Estimates for ideal, clean interfaces

compound & functional & remark & work of separation W_sep [J m-2] \\
\hline
cubic LiTl(110) on top of rhombohedral RbDyO2(10-14) & ML-r²SCAN+rVV10 & this method failed a lab check: work of separation & 0.8 \\
orthorhombic PdGe(101) on top of orthorhombic ZrGe(010) & ML-r²SCAN+rVV10 & - & 2.35 \\
hexagonal K3P(10-10) on top of rhombohedral CuRhO2(10-14) & ML-r²SCAN+rVV10 & - & 1.67 \\
cubic TbHg(110) on top of cubic Cu(111) & ML-r²SCAN+rVV10 & - & 2.59 \\
cubic InTe(111) on top of tetragonal TaO2(101) & ML-r²SCAN+rVV10 & - & 1 \\
P4/mmm FeNi(001) on P63/mmc Er(10-11) & ML-r²SCAN+rVV10 & - & 3.51 \\
cubic Pt(111) on top of orthorhombic Ta3S2(010) & ML-r²SCAN+rVV10 & - & 1.46 \\
monoclinic TaS3(10-1) on top of rhombohedral YOF(01-12) & ML-r²SCAN+rVV10 & this method failed a lab check: work of separation & 0.32 \\
hexagonal Pd2Si(0001) on top of cubic RhSi(111) & ML-r²SCAN+rVV10 & - & 4.06 \\
Pnma PdGe(011) on P42/mnm CoF2(101) & ML-r²SCAN+rVV10 & this method failed a lab check: work of separation & 0.64 \\
cubic PdGa(100) on top of rhombohedral SrNiF6(10-10) & ML-r²SCAN+rVV10 & this method failed a lab check: work of separation & 1.72 \\
W(100) (Im-3m) on top of tetragonal BaSe3(001) & ML-r²SCAN+rVV10 & this method failed a lab check: work of separation & 3.05 \\
hexagonal Tb(10-11) on top of tetragonal Zr2Si(101) & ML-r²SCAN+rVV10 & - & 2.63 \\
tetragonal Ti2N(111) on top of cubic SrTe(100) & ML-r²SCAN+rVV10 & this method failed a lab check: work of separation & 1.09 \\
Al3Sc(111) on NiGe(111) (MnP structure) & ML-r²SCAN+rVV10 & this method has passed no lab check, and failed one on pairs that react & 2.36 \\
tetragonal CuAu(101) on top of cubic TiC(100) & ML-r²SCAN+rVV10 & - & 2.01 \\